Estimates for ideal, clean interfaces

crystal  method  remark  work of interfacial separation [J/m²]
P21/m TaS3(10-2) on Fm-3m TiC(100)  ML-estimated r²SCAN+rVV10  -  0.51
I4/mmm NbGa3(101) on Pm-3n Nb3Pt(110)  ML-estimated r²SCAN+rVV10  -  4.23
Cd(0001) [P6$_{3}$/mmc] on a NaBr(110) [Fm$\bar{3}$m] substrate  ML-estimated r²SCAN+rVV10  this method failed a lab check: work of separation  0.3
Mo$_{3}$Si(111) [Pm$\bar{3}$n] on a Th(111) [Fm$\bar{3}$m] substrate  ML-estimated r²SCAN+rVV10  -  3.78
Ru(10$\bar{1}$0) [P6$_{3}$/mmc] on a Hf$_{2}$S(10$\bar{1}$2) [P6$_{3}$/mmc] substrate  ML-estimated r²SCAN+rVV10  -  4.58
I4/mmm HfH2(101) on P63/mmc Os(0001)  ML-estimated r²SCAN+rVV10  -  3.85
Nb$_{3}$S$_{4}$(11$\bar{2}$0) [P6$_{3}$/m] on a BaS$_{3}$(101) [P$\bar{4}$2$_{1}$m] substrate  ML-estimated r²SCAN+rVV10  this method failed a lab check: work of separation  0.48
TiAl(001) [P4/mmm] on a CaCrO$_{4}$(101) [I4$_{1}$/amd] substrate  ML-estimated r²SCAN+rVV10  this method failed a lab check: work of separation  3.55